{"formula": "crystalline Sc3Ag on amorphous HfO2 with 7 O/nm² between them", "xc": "ML-r²SCAN", "remark": "a learned potential made the glass", "work of separation with slabs frozen at the interface geometry [J/m²]": 3.75}